Surrogate-model predictions

Calculations on an extra, interstitial copper atom next to an extra, interstitial lithium atom in monoclinic HfO2 with ML-predicted HSE06 yield a fixed-charge binding energy for Cu_i(+3) + Li_i(+1) → Cu_i–Li_i(+4) of -0.4 eV.
Calculations on Al on Si's site next to interstitial N in silicon with surrogate HSE06 yield a complex binding energy with E_F at the valence band's top of 1.15 eV.
Calculations on a vacancy of Ga next to interstitial Na in wurtzite GaN with surrogate HSE06 yield a binding energy (positive if they attract) (v_Ga(-2) + Na_i(+1) → v_Ga–Na_i(-1)) of 2.48 eV.
With ML-HSE06, we obtain for Ge on Si's site next to interstitial Na in 4H-SiC a charge-neutral pair binding energy of 0.09 eV.